ML estimates for possibly hypothetical materials (not calculations)

TiB on O-terminated diamond(001) | ML-r2SCAN | interface energy -4.99 J/m²
interface between Nb₃Te and ZnO(000-1) | ML-r2SCAN | interface energy -1.64 J/m²
interface between NbCrN and GaN(10-10) | ML-r2SCAN | interface energy 0.49 J/m²
interface between ScB₂ and InGaP₂(110) | ML-r2SCAN | interface energy 0.79 J/m²
interface between TiC and AlP(001) | ML-r2SCAN | interface energy 0.78 J/m²
interface between Pt₂Si and 4H-SiC(000-1) | ML-r2SCAN | interface energy 1.35 J/m²
interface between MgAu and Si(111) | ML-r2SCAN | interface energy 0.81 J/m²
interface between FeB₄ and β-Ga₂O₃(010) | ML-r2SCAN | interface energy 2.04 J/m²